Estimates for ideal, clean interfaces

formula & functional & remark & work of separation [J/m²] \\
\hline
Pnma NiGe(101) on P6/mmm YSi2(10-10) & ML-predicted r2SCAN+rVV10 & - & 2.4 \\
α-Pa(110)/cubic MgPd(110) stack & ML-predicted r2SCAN+rVV10 & - & 2.8 \\
kagome CoSn(0001)/tetragonal BaO$_{2}$(001) stack & ML-predicted r2SCAN+rVV10 & this method failed a lab check: work of separation & 0.6 \\
B-terminated MoB$_{2}$(0001)–Mo(110) interface & ML-predicted r2SCAN+rVV10 & this method has passed no lab check, and failed one on pairs that react & 4.8 \\